Crystal  Symmetry  Case  Theory  Remark  Result
C14Br10Cl4  P2_1, No. 4  -  ML-r2SCAN+rVV10  -  mean electron mass 3 electron masses
Si0.15625Ge0.84375/Al0.75Ga0.25As heterojunction on a (110) Si0.5Ge0.5 substrate  -  -  ML-HSE06 with spin–orbit coupling  this method failed a lab check  electron barrier from the first layer into the second 0.0 eV
a-(ZnO)0.57(GeO2)0.29(WO3)0.14  -  -  ML-r2SCAN+rVV10  a learned potential made the glass  density 5.5 g/cm³
BaSrMg4O6  P1, No. 1  -  ML-HSE06 hybrid DFT  -  electronic permittivity 3.2
amorphous Al59Si25Sr16 oxide  -  -  ML-r2SCAN meta-GGA  a learned potential made the glass  formation energy -3.1 eV/atom
Zn2Sn2Sb3As  C2  Al on Sn's site  an ML model of the study of a defect (r2SCAN+rVV10, against HSE06's band edges)  further charges may be stable  defect's formation energy in mid-gap, under the growth that favours it 0.1 eV
FeMnSe4 homobilayer  -  -  ML-r2SCAN+rVV10  this method failed a lab check  work of separation 0.39 J/m²
Ge5S4  I4/m, No. 87  neutral Ge monovacancy (V_Ge), Ge-rich growth conditions  ML-r2SCAN meta-GGA  -  defect formation energy 0.1 eV
(20-23) Mg2Zn3Au surface  P6_3/mmc, No. 194  -  ML-r2SCAN meta-GGA  -  work function 4.1 eV
Bi(01-12)/1L BiOBr  -  -  ML-r2SCAN+rVV10 with HSE06 band edges  this method failed a lab check  electron barrier -0.3 eV
Nb3AlC2  P6_3/mmc, No. 194  -  ML-r2SCAN, quasi-harmonic to first order  -  mean linear thermal expansion at 300 K by r2SCAN 6 10⁻⁶/K
stannite Cu2CdGeTe4  -  N replacing Te (N_Te)  ML-DD-RSH-CAM  further charges may be stable  transition level above valence band (0/-1) 0.0 eV
BaYAuSe3  P21/m  -  ML-r2SCAN+rVV10  -  bulk modulus 49 GPa
Nb(110)–Ni2Si(100) interface  -  -  ML-r2SCAN+rVV10  this method failed a lab check  work of separation 4.3 J/m²
a-Si0.73Ba0.15La0.12O1.01N0.52  -  -  ML-r2SCAN+rVV10  a learned potential made the glass  formation energy -2.5 eV/atom
ZrC(100)/YN(100)  -  -  ML-r2SCAN+rVV10 with HSE06 band edges  this method failed a lab check  electron barrier 0.1 eV
HfTiNi4  P6/mmm  (20-21) surface  ML-r2SCAN meta-GGA  -  work function 4.2 eV
a-(Al2O3)0.709(SiO2)0.291  -  -  ML-r2SCAN meta-GGA  a learned potential made the glass  estimated gap with tail states 4.3 eV
BaBFeO4  I4mm, No. 107  -  ML-r2SCAN+U  -  bulk modulus 107 GPa
zinc metasilicate  R-3, No. 148  Zn vacancy diffusion, ion charge: 2, path: the easiest  ML-r2SCAN on a learned potential's paths  -  migration barrier 0.5 eV
BaY4Pt  C2/c, No. 15  -  ML-r2SCAN meta-GGA  -  shear modulus 16 GPa
PdCoO2(01-12) covered by NiAs(10-10)  -  -  ML-r2SCAN+rVV10  this method failed a lab check  work of separation 1.3 J/m²
(11-3) FeNi3Zn surface  C2/m, No. 12  -  ML-r2SCAN meta-GGA  -  work function 4.8 eV
Ti3AlC(110) covered by α-W(100), lattice match 2  -  -  ML-r2SCAN+rVV10  this method failed a lab check  work of separation 6.0 J/m²
Al  Fm-3m  dilute Rh solute  ML-r2SCAN meta-GGA  -  heat of solution from its element -2.2 eV
Nd9Y3Mn4In4S28  P6_3, No. 173  at T = 300 K  ML-r2SCAN+rVV10  -  isotopically pure lattice thermal conductivity 1.0 W/(m K)
a-(Al2O3)0.439(TiO2)0.345(ZrO2)0.216  -  -  ML-r2SCAN+rVV10  a learned potential made the glass  formation energy -3.3 eV/atom
(110) LuAgO3 surface  Pnma, No. 62  -  ML-r2SCAN+U  -  ionization potential 6.2 eV
calcium orthotellurate  Cm, No. 8  -  ML-r2SCAN meta-GGA  -  bulk modulus 112 GPa
ScSi/AlSb(110)  -  -  ML-r2SCAN meta-GGA  -  interface energy 0.6 J/m²
Lu6Te2MoO18  I4/mmm, No. 139  neutral O monovacancy (V_O), O-rich growth conditions  ML-r2SCAN meta-GGA  -  defect formation energy 1.9 eV
a-(Nb2O5)0.85(La2O3)0.15  -  -  ML-r2SCAN+rVV10  a learned potential made the glass  Young's modulus 68 GPa